Surrogate-model predictions

## Pnnm CuSe2(010) on I-42d CuInTe2(110)
surrogate r2SCAN+rVV10 results
remark: this method failed a lab check: work of separation
W_sep: 0.28 J/m2

## Fm-3m Co2FeAl(111) on I-42d AgInS2(101)
surrogate r2SCAN+rVV10 results
remark: this method failed a lab check: work of separation
W_sep: 2.55 J/m2

## P4/mmm MnPt(001) on P4/nmm TaMoN(001)
surrogate r2SCAN+rVV10 results
W_sep: 2.48 J/m2

## I4/mmm In(110) on Fm-3m LaS(100)
surrogate r2SCAN+rVV10 results
W_sep: 1.12 J/m2